Estimated by a model fitted to DFT

{"compound": "tetragonal SrTiO3", "space_group": "I4/mcm", "system": "Mg on Ti's site next to Re on Ti's site", "method": "surrogate HSE06", "binding energy for neutral defects (energy cost of separating the pair) [eV]": 4.3}
{"compound": "α-quartz SiO2", "space_group": "P3221", "system": "Na on Si's site next to interstitial Na", "method": "ML-estimated HSE06", "binding energy for Fermi energy at the valence band edge (energy cost of separating the pair) [eV]": -0.04}
{"compound": "ordered Hf0.5Zr0.5O2", "space_group": "Pc, monoclinic", "system": "S_O–Li_i complex, ordered arrangement of the alloy atoms", "method": "ML-predicted HSE06", "binding energy for neutral defects (energy cost of separating the pair) [eV]": 0.21}
{"compound": "monoclinic ZrO2", "space_group": "P21/c", "system": "Al on Zr's site next to Te on O's site", "method": "surrogate HSE06", "remark": "shallow levels aren't counted", "(+7/+5) defect level above the top of the valence band [eV]": 0.28}
{"compound": "Al2O3", "space_group": "R-3c", "system": "Ge migration by the interstitial mechanism, corundum, charge +2", "method": "estimated r²SCAN", "migration barrier [eV]": 2.51}
{"compound": "β-silicon nitride", "system": "N vacancy next to a vanadium interstitial defect", "method": "ML-HSE06", "remark": "shallow levels aren't counted", "acceptor ionization energy (0/-1) [eV]": 3.9}
{"compound": "Ga2O3", "space_group": "C2/m", "system": "C migration by the interstitial mechanism, β-phase, charge +2", "method": "estimated r²SCAN", "migration barrier [eV]": 1.36}
{"compound": "A-lanthana", "system": "Y_La–Li_i complex", "method": "estimated HSE06", "remark": "shallow levels aren't counted", "acceptor ionization energy (0/-1) [eV]": 5.06}
{"compound": "4H-silicon carbide", "system": "W_Si–C_i complex", "method": "ML-predicted HSE06", "remark": "shallow levels aren't counted", "(+1/0) defect level above the top of the valence band [eV]": 1.25}
{"compound": "2H-aluminum nitride", "system": "Li_Al–N_i complex", "method": "surrogate HSE06", "binding energy for Li_Al^{-2} + N_i^{-1} ⇌ (Li_Al–N_i)^{-3} (energy cost of separating the pair) [eV]": -0.77}
{"compound": "wurtzite gallium nitride", "system": "diffusion of N-site Te via N vacancies, q = +2", "method": "surrogate r²SCAN", "migration barrier [eV]": 4.3}
{"compound": "diamond-cubic carbon", "system": "diffusion of C-site Cu via C vacancies, q = -1", "method": "ML-estimated r²SCAN", "migration barrier [eV]": 7.39}
{"compound": "garnet YAG", "system": "N_i diffusion, q = -3", "method": "surrogate r²SCAN", "migration barrier [eV]": 1.71}
{"compound": "diamond cubic Si", "space_group": "Fd-3m", "system": "interstitial Cr next to interstitial H", "method": "ML-predicted HSE06", "remark": "shallow levels aren't counted", "(+1/0) defect level above the top of the valence band [eV]": 0.24}
{"compound": "c-boron nitride", "system": "Co_i–Cr_i complex", "method": "ML-predicted HSE06", "binding energy for neutral defects (energy cost of separating the pair) [eV]": 1.77}
{"compound": "m-hafnia", "system": "F_i–N_i complex", "method": "estimated HSE06", "remark": "shallow levels aren't counted", "(+1/0) defect level above the top of the valence band [eV]": 2.24}